Predictions of a model fitted to DFT (not first-principles results).

C$_{6}$H$_{6}$NaNO$_{3}$S in P2$_{1}$/c, $\mathrm{V_{H}}$ by ML-HSE06 (remark: further charges may be stable) => transition level above valence band (0/-1) 2.49 eV
non-crystalline As$_{16}$S$_{19}$Te$_{65}$ by ML-r²SCAN+rVV10 (remark: a learned potential made the glass) => formation energy 0.09 eV/atom
Sr$_{3}$Ca$_{12}$Ta$_{7}$Al$_{2}$ in Pm, (101)-oriented surface by ML-r²SCAN => work function 2.74 eV
Sr$_{3}$Ag$_{4}$P$_{4}$O$_{2}$ in I4/mmm by ML-r²SCAN => shear modulus 36.3 GPa